These calculated values have been blurred a little, so none is exact

We ran approximate hybrid DFT (HSE06) on Mg on Hf's site next to W on Hf's site in HfZrO4 (space group Pc) (an ordered alloy) (remark: some electrons of Mg_Hf–W_Hf(-6) may be the host's own; Mg_Hf–W_Hf(-6) may not be converged; some electrons of W_Hf(-4) may be the host's own) and found that its pairing energy for Mg$_\text{Hf}$[2-] + W$_\text{Hf}$[4-] ⇌ (Mg$_\text{Hf}$-W$_\text{Hf}$)[6-] (energy released on pairing) is -1.16 eV. When substitutional Ge paired with substitutional N in Si is calculated with approximate hybrid DFT (HSE06), the pairing energy for Ge$_\text{Si}$[0] + N$_\text{Si}$[-] ⇌ (Ge$_\text{Si}$-N$_\text{Si}$)[-] (energy released on pairing) is 0.09 eV.